Approximate values from a learned model for known or invented materials.

- orthorhombic Ti$_6$MnFeBiO (#51): ML-DFT (r2SCAN) absorptive part of the interband relative permittivity at 1.25 eV 31.4
- Ce2GeO2 (I4/mmm): ML-DFT (r2SCAN) absorptive part of the interband relative permittivity at 1.25 eV 14.1
- hexagonal Mn$_3$Ga (#194): ML-DFT (r2SCAN) absorptive part of the interband relative permittivity at 1.25 eV 26.5
- rhombohedral Sc$_3$Mg$_3$Bi$_2$ (#160): ML-DFT (r2SCAN) absorptive part of the interband relative permittivity at 1.25 eV 24.9
- tetragonal Y$_9$Co$_4$C$_6$ (#139): ML-DFT (r2SCAN) absorptive part of the interband relative permittivity at 1.25 eV 16.8
- monoclinic Hf$_2$Y$_2$Ni$_2$In$_5$ (#10): ML-DFT (r2SCAN) absorptive part of the interband relative permittivity at 1.25 eV 29.0
- orthorhombic SrZn$_4$Si$_2$ (#65): ML-DFT (r2SCAN) absorptive part of the interband relative permittivity at 1.25 eV 20.6
- TiV (Pm-3m): ML-DFT (r2SCAN) absorptive part of the interband relative permittivity at 1.25 eV 20.9
- monoclinic La$_4$In$_3$Ba$_4$ (#12): ML-DFT (r2SCAN) absorptive part of the interband relative permittivity at 1.25 eV 27.5
- tetragonal Mg$_2$ZrTe (#99): ML-DFT (r2SCAN) absorptive part of the interband relative permittivity at 1.25 eV 15.6
- Sr3Nb6In3Cu (P4mm): ML-DFT (r2SCAN) absorptive part of the interband relative permittivity at 1.25 eV 26.2
- hexagonal Sc$_2$Mn$_3$Ni (#194): ML-DFT (r2SCAN) absorptive part of the interband relative permittivity at 1.25 eV 32.7
- CaIn3As3Pd8 (P42/mmc): ML-DFT (r2SCAN) absorptive part of the interband relative permittivity at 1.25 eV 28.7
- tetragonal Y$_6$Ga$_{12}$Tc$_3$Rh$_{16}$ (#119): ML-DFT (r2SCAN) absorptive part of the interband relative permittivity at 1.25 eV 34.2
- tetragonal Ba$_2$PdBe$_3$Zn$_4$ (#115): ML-DFT (r2SCAN) absorptive part of the interband relative permittivity at 1.25 eV 28.2
- Cr3Fe3SrAs2 (P-62m): ML-DFT (r2SCAN) absorptive part of the interband relative permittivity at 1.25 eV 19.2